Output of a DFT surrogate for materials that may not exist (not first-principles results):

Formula; Functional; Schottky barrier to the conduction band [eV]
film of Zn (0001) on Y2O3 (110) (bixbyite type); ML-r2SCAN+rVV10 with HSE06 band edges; 2.13
film of Os (0001) on AlF3 (01−12) (rhombohedral trifluoride type); ML-r2SCAN+rVV10 with HSE06 band edges; 2.42
film of Ti (0001) on MgF2 (101) (rutile type); ML-r2SCAN+rVV10 with HSE06 band edges; 2.52
V(110) on KBr(110) (rock salt structure); ML-r2SCAN+rVV10 with HSE06 band edges; 1.06
film of K (110) on LiCl (001) (rock salt type); ML-r2SCAN+rVV10 with HSE06 band edges; 1.73
film of Pd (111) on C (001) (diamond structure); ML-r2SCAN+rVV10 with HSE06 band edges; 4.44
film of Pb (001) on KBr (001) (rock salt type); ML-r2SCAN+rVV10 with HSE06 band edges; 2.53
Sc(0001) on AlN(10−10) (wurtzite structure); ML-r2SCAN+rVV10 with HSE06 band edges; 2.32
film of Pd (001) on AlN (11−20) (wurtzite type); ML-r2SCAN+rVV10 with HSE06 band edges; 3.46
Ag(001) on PbF2(111) (fluorite structure); ML-r2SCAN+rVV10 with HSE06 band edges; 2.08
film of V (110) on BaF2 (111) (fluorite type); ML-r2SCAN+rVV10 with HSE06 band edges; 2.14
film of Pb (001) on Sn-terminated CaSnO3 (010) (orthorhombic perovskite type); ML-r2SCAN+rVV10 with HSE06 band edges; 1.17
film of Fe (110) on Si2N2O (110) (sinoite type); ML-r2SCAN+rVV10 with HSE06 band edges; 3.89
Pb(001) on LiAlO2(100) (γ-LiAlO2 structure); ML-r2SCAN+rVV10 with HSE06 band edges; 2.40
film of Tl (0001) on BeAl2O4 (100) (olivine type); ML-r2SCAN+rVV10 with HSE06 band edges; 4.76
Al(111) on LaScO3(010) (orthorhombic perovskite structure); ML-r2SCAN+rVV10 with HSE06 band edges; 2.16